Machine-learning estimates for possibly hypothetical materials:

Ni2Zn3ScP6O24 (P1)
functional: ML-r2SCAN+U
stiffness coefficient c11: 118 GPa

InMnTaO6 (P-3m1)
functional: ML-r2SCAN+rVV10
stiffness coefficient c11: 361 GPa

Rh4W3 (C2/m)
functional: ML-DFT-r2SCAN
stiffness coefficient c11: 524 GPa

CuNi5Se8 (F-43m)
functional: ML-DFT-r2SCAN
stiffness coefficient c11: 131 GPa

Cs3CrS4 (R3m)
functional: ML-DFT-r2SCAN
stiffness coefficient c11: 28 GPa

Au24Sn6CuIn3Ba4 (Cmc2_1)
functional: ML-DFT-r2SCAN
stiffness coefficient c11: 114 GPa

IrNi4Co6Ga4Sr2 (R3m)
functional: ML-DFT-r2SCAN
stiffness coefficient c11: 213 GPa

PdGeSe3 (C2/m)
functional: ML-r2SCAN+rVV10 and r2SCAN
stiffness coefficient c11: 43 GPa

EuIr2Al2 (I4/mmm)
functional: ML-DFT-r2SCAN
stiffness coefficient c11: 190 GPa

Ni7Nb (P-6m2)
functional: ML-DFT-r2SCAN
stiffness coefficient c11: 344 GPa

NiSnH (Cmcm)
functional: ML-DFT-r2SCAN
stiffness coefficient c11: 148 GPa

Cu2Co5 (C2/m)
functional: ML-DFT-r2SCAN
stiffness coefficient c11: 313 GPa

GeAsPd (P2_1)
functional: ML-r2SCAN+rVV10 and r2SCAN
stiffness coefficient c11: 178 GPa

Zr3Co8Al (P3m1)
functional: ML-DFT-r2SCAN
stiffness coefficient c11: 236 GPa

ScLu2YO6 (P-1)
functional: ML-DFT-r2SCAN
stiffness coefficient c11: 269 GPa

Bi2O5P (I4_1/amd)
functional: ML-r2SCAN+U
stiffness coefficient c11: 146 GPa